Machine-learning estimates for materials that may not exist.

ML-r2SCAN with spin–orbit coupling gives ZrSb2O7 (Pa-3, cubic) a VB spin-splitting coefficient α of 0.000 eV Å.
ML-r2SCAN with spin–orbit coupling gives Li2InIBr2 (Ima2, orthorhombic) a VB spin-splitting coefficient α of 0.158 eV Å.
ML-r2SCAN with spin–orbit coupling gives Li7NbP4 (P42/nmc, tetragonal) a VB spin-splitting coefficient α of 0.000 eV Å.
ML-r2SCAN with spin–orbit coupling predicts that Cs3ScU2O9 (P-3m1, trigonal) has a VB spin-splitting coefficient α of 0.000 eV Å.
ML-r2SCAN with spin–orbit coupling predicts that calcium metaantimonate (CaSb2O6) (Fm-3m, cubic) has a VB spin-splitting coefficient α of 0.000 eV Å.
ML-r2SCAN with spin–orbit coupling gives Rb2NaIrCl6 (I4/m, tetragonal) a VB spin-splitting coefficient α of 0.000 eV Å.
ML-r2SCAN with spin–orbit coupling gives K2CdTa2O7 (I4/mmm, tetragonal) a VB spin-splitting coefficient α of 0.000 eV Å.
ML-r2SCAN with spin–orbit coupling gives ScZrF7 (P21/c, monoclinic) a VB spin-splitting coefficient α of 0.000 eV Å.
ML-r2SCAN with spin–orbit coupling gives SrIn2Se4 (Cmcm, orthorhombic) a VB spin-splitting coefficient α of 0.000 eV Å.
ML-r2SCAN with spin–orbit coupling gives Cu2HgGeS4 (I-42m, tetragonal) a VB spin-splitting coefficient α of 0.130 eV Å.
ML-r2SCAN with spin–orbit coupling gives CsTl7Zn2I12 (P4/mnc, tetragonal) a VB spin-splitting coefficient α of 0.000 eV Å.
ML-r2SCAN with spin–orbit coupling gives Na2LuLaS4 (P2/m, monoclinic) a VB spin-splitting coefficient α of 0.000 eV Å.
ML-r2SCAN with spin–orbit coupling gives Cs6MgCl8 (Fm-3m, cubic) a VB spin-splitting coefficient α of 0.000 eV Å.
ML-r2SCAN with spin–orbit coupling gives C8H10Cd2N4O10Se (P-1, triclinic) a VB spin-splitting coefficient α of 0.000 eV Å.
ML-r2SCAN with spin–orbit coupling gives Sr4PtO6 (R-3c, rhombohedral) a VB spin-splitting coefficient α of 0.000 eV Å.
ML-r2SCAN with spin–orbit coupling predicts that C7H12O10SnS (P-1, triclinic) has a VB spin-splitting coefficient α of 0.000 eV Å.
ML-r2SCAN with spin–orbit coupling predicts that KFe(SO3)2 (Pnma, orthorhombic) has a VB spin-splitting coefficient α of 0.000 eV Å.
ML-r2SCAN with spin–orbit coupling gives Rb3Ce2BiS6 (C2/m, monoclinic) a VB spin-splitting coefficient α of 0.000 eV Å.
ML-r2SCAN with spin–orbit coupling gives C10H8Ag3ClN2O4Se2 (C2/c) a VB spin-splitting coefficient α of 0.000 eV Å.
ML-r2SCAN with spin–orbit coupling gives Be4SrTe5 (R-3m) a VB spin-splitting coefficient α of 0.000 eV Å.
ML-r2SCAN with spin–orbit coupling gives Si18H10F4 (P-1, triclinic) a VB spin-splitting coefficient α of 0.000 eV Å.
ML-r2SCAN with spin–orbit coupling predicts that K3TaO3S (P21/m, monoclinic) has a VB spin-splitting coefficient α of 0.000 eV Å.
ML-r2SCAN with spin–orbit coupling predicts that Gd6ZrTe4H14 (Cmc21, orthorhombic) has a VB spin-splitting coefficient α of 0.188 eV Å.
ML-r2SCAN with spin–orbit coupling gives H12Br4N17O (P-1, triclinic) a VB spin-splitting coefficient α of 0.000 eV Å.